We used a machine-learned model to estimate what the named method would give for every value below; these are not calculations or measurements. Some random noise has been added.

For an interface holding 1/2 ML of S between Sb (0001) and TaSi2 (10-11) (remark: not checked against measurements), the ML-r²SCAN interfacial work of separation (both surfaces relaxed, impurity retained by the one that binds it more strongly) is 0.2 J/m2.
At the ML-r²SCAN level, the impurity-modified work of separation for Pt (111) on PtCoO2 (01-12) with an amount of Ti equivalent to 0.40 ML trapped beneath the film (remark: not checked against measurements) is 2.3 J/m2.
For a film of Ag (111) on Nb2O5 (111) with 7.9e14 F atoms per square centimetre at the interface (remark: this method failed a lab check: a work of adhesion's change between two substrates), ML-r2SCAN+rVV10 gives the film-substrate work of separation (including relaxation, with the impurity remaining on the surface where it is more stable) as 1.24 J/m2.
Q: What is the ML-r2SCAN+rVV10 relaxed work of separation for the interface between Re (0001) and La2SiO5 (-101) containing an amount of Cl equivalent to 3/4 ML (remark: this method failed a lab check: a work of adhesion's change between two substrates)? A: 0.5 J/m2.
The ML-r2SCAN+rVV10 data give the relaxed film-substrate work of separation for a layer of TiAl (101) on a substrate of AlF3 (01-12) with a sheet density of 7.6e14 F atoms per cm² sandwiched between them (remark: this method failed a lab check: a work of adhesion's change between two substrates) as about 0.5 J/m2.
Q: What is the ML-r²SCAN work of separation after relaxation for Al (001) bonded to MoSi2 (001) with H at 0.83 monolayer coverage in between (remark: not checked against measurements)? A: about 0.6 J/m2.
The relaxed work of separation (impurity left on the energetically preferred surface) that ML-r²SCAN assigns to Si-terminated La2SiO5 (010) coated with Rh (111), with 0.50 ML of H at the boundary (remark: not checked against measurements) is about 0.47 J/m2.
Density functional theory with ML-r2SCAN+rVV10 puts the relaxed adhesion energy (work per area to split the interface, minimized over which surface keeps the impurity) for Ni2B (112) coated with Au (001), with a sheet density of 5.9e14 H atoms per cm² at the boundary (remark: this method has passed no lab check, and failed one on pairs that react) at 2.2 J/m2.
Entry for Au (001) on MoB2 (10-14) with B impurities at 1.0e15 cm⁻² between them (remark: not checked against measurements): ML-r²SCAN relaxed film-substrate work of separation = 1.5 J/m2.
Result for Co (0001) on MgWO4 (010) with 14.5 atoms/nm² of Cl between them (remark: this method failed a lab check: a work of adhesion's change between two substrates), ML-r2SCAN+rVV10 level, film-substrate work of separation (including relaxation, with the impurity remaining on the surface where it is more stable): about 0.5 J/m2.
In the case of Ag (111)/MgAl2O4 (001) with an amount of O equivalent to 1.06 ML between film and substrate (remark: this method failed a lab check: a work of adhesion's change between two substrates), the relaxed work of separation from ML-r2SCAN+rVV10 is about 0.44 J/m2.
Evaluating the relaxed work of adhesion for Ru (0001) bonded to α-cristobalite-structured SiO2 (101) with Al at 6.1 atoms per nm² in between (remark: not checked against measurements) with ML-r²SCAN gives 0.00 J/m2.
For TiSi (001) coated with Al3Sc (111), with an amount of Cl equivalent to 0.65 ML at the boundary (remark: not checked against measurements), the relaxed separation energy per unit area expected from ML-r²SCAN is about 0.60 J/m2.
Going by ML-r2SCAN+rVV10, the relaxed film-substrate work of separation for a film of Ru (0001) on β-silicon nitride-structured Si3N4 (10-10) with Cl at 9.1 atoms per nm² at the interface (remark: this method failed its lab check) should be about 1.15 J/m2.
If you need the work of adhesion (energy per area to part the interface into relaxed surfaces, leaving the impurity where the energy is lower) for the Rh (111)/VN (001) junction incorporating F at 0.62 monolayer coverage (remark: not checked against measurements), ML-r²SCAN gives 0.4 J/m2.
The entry for Ni (001)/Mg-terminated KMgF3 (001) with an amount of B equivalent to 0.38 ML between film and substrate (remark: this method failed a lab check: a work of adhesion's change between two substrates) records the ML-r2SCAN+rVV10 relaxed separation work (lower of the values for leaving the impurity on the film or on the substrate) as 0.5 J/m2.
Estimated relaxed work of adhesion for a film of NiAl (110) on B-terminated ZrB2 (0001) with S at an areal density of 9.2 nm^-2 at the interface (remark: this method has passed no lab check, and failed one on pairs that react) (ML-r2SCAN+rVV10): 0.91 J/m2.
